Approximate values from a learned model for materials that may not exist.

Task: estimate the ML-DFT (r2SCAN) result for Pd5GaO (palladium gallium oxide) (space group P4/mmm).
Answer: elastic constant (C66) 73.3 GPa

Task: estimate the ML-DFT (r2SCAN) result for Ag3Pt (space group Imm2).
Answer: elastic constant (C66) 35.3 GPa

Task: estimate the ML-r²SCAN+rVV10 result for MnZrS4 (manganese zirconium sulfide) (space group P2/m).
Answer: elastic constant (C66) 46.1 GPa

Task: estimate the ML-DFT (r2SCAN) result for the W-Mn-Pd compound W3MnPd2 (space group P4/mmm).
Answer: elastic constant (C66) 68.2 GPa

Task: estimate the ML-DFT (r2SCAN) result for Ir5AsSe4 (space group Immm).
Answer: elastic constant (C66) 75.7 GPa

Task: estimate the ML-DFT (r2SCAN) result for the Rh-Au-Zn compound Rh3Au2Zn4 (space group C2/m).
Answer: elastic constant (C66) 83.1 GPa

Q: What does ML-DFT (r2SCAN) give for the Ga-Zn compound Ga3Zn5 (space group C2)?
A: The elastic constant (C66) is 22.3 GPa.

Q: What does ML-DFT (r2SCAN) give for the Th-Ag-Al compound Th4AgAl (space group I4/mmm)?
A: The elastic constant (C66) is 32.3 GPa.

Task: estimate the ML-DFT (r2SCAN) result for LiGaSbS4 (space group Fmm2).
Answer: elastic constant (C66) 16.6 GPa

Q: What does ML-DFT (r2SCAN) give for Y5TeSe4 (space group Immm)?
A: The elastic constant (C66) is 17.4 GPa.

Q: What does ML-DFT (r2SCAN) give for NdNO3 (space group Pnma)?
A: The elastic constant (C66) is 44.9 GPa.

Q: What does ML-DFT (r2SCAN) give for PdRhGe2 (palladium rhodium germanide) (space group Pmn21)?
A: The elastic constant (C66) is 85.0 GPa.

Q: What does ML-r²SCAN+rVV10 give for Ba3Pt4P4 (barium platinum phosphide) (space group P4/mmm)?
A: The elastic constant (C66) is 30.7 GPa.

Q: What does ML-r²SCAN+U give for SrV3Se7 (strontium vanadium selenide) (space group Pmmn)?
A: The elastic constant (C66) is 21.8 GPa.

Q: What does ML-r²SCAN+rVV10 give for LiGaSe2 (space group P4/n)?
A: The elastic constant (C66) is 11.2 GPa.

Q: What does ML-DFT (r2SCAN) give for strontium indium sulfide (space group Fddd)?
A: The elastic constant (C66) is 20.9 GPa.

Q: What does ML-r²SCAN+U give for BaSrFe3As2O12 (space group P-4)?
A: The elastic constant (C66) is 43.6 GPa.

Task: estimate the ML-r²SCAN+rVV10 result for NaPuBr4 (sodium plutonium bromide) (space group C2/m).
Answer: elastic constant (C66) 6.0 GPa

Q: What does ML-DFT (r2SCAN) give for Y3PdRhIr2Sn2 (space group Amm2)?
A: The elastic constant (C66) is 65.5 GPa.

Q: What does ML-DFT (r2SCAN) give for the Ru-Cu-Zn-Ga compound RuCuZnGa (space group Pmmm)?
A: The elastic constant (C66) is 114.4 GPa.

Q: What does ML-DFT (r2SCAN) give for Lu2W3O12 (space group Pbcn)?
A: The elastic constant (C66) is 19.6 GPa.

Task: estimate the ML-DFT (r2SCAN) result for the Sr-Mg-Au-Sn compound SrMgAu2Sn (space group I-4m2).
Answer: elastic constant (C66) 22.5 GPa

Q: What does ML-DFT (r2SCAN) give for LaTh4N4 (lanthanum thorium nitride) (space group I4/m)?
A: The elastic constant (C66) is 67.9 GPa.

Task: estimate the ML-r²SCAN+U result for CoC2O4 (space group P21/c).
Answer: elastic constant (C66) 40.2 GPa